Machine-learning estimates, not calculations

Compound, Functional, Remark, Separation work [J/m²]
C15 LuIr2(110) on top of monoclinic Cu2SnS3(010), surrogate r²SCAN+rVV10, this method failed a lab check: work of separation, 2.96
Pnma Ir3Si4(100) on Fm-3m NdSe(100), surrogate r²SCAN+rVV10, -, 1.9
L12 VIr3(100) on top of tetragonal Sr2Nb5O9(001), surrogate r²SCAN+rVV10, -, 2.19
orthorhombic YGe3(010) on top of marcasite-type NiSb2(110), surrogate r²SCAN+rVV10, -, 2.48
Pm-3m LiTl(111) on P63/mmc Ti2AlN(0001), surrogate r²SCAN+rVV10, -, 2.55
P63/mmc Lu(10-11) on Fdd2 Ba3P4(110), surrogate r²SCAN+rVV10, this method failed a lab check: work of separation, 2
tetragonal MoO2(101) on top of orthorhombic YSi(001), surrogate r²SCAN+rVV10, -, 2.18
Cmcm HfSi2(010) on Fm-3m Pd(100), surrogate r²SCAN+rVV10, -, 4.71